These calculated values have been blurred a little, so none is exact

compound; space group; case; method; remark; result
α-Al2O3; R-3c; complex of Y substituting for Al and Zn replacing an Al atom; approximate HSE06; -; location of ε(+1/0) above the valence band edge -0.02 eV
HfO2; Pca21; F on O's site next to Sr on Hf's site; approximate HSE06; the host may rearrange around F_O–Sr_Hf(+1); transition level above valence band (+1/-1) 0.97 eV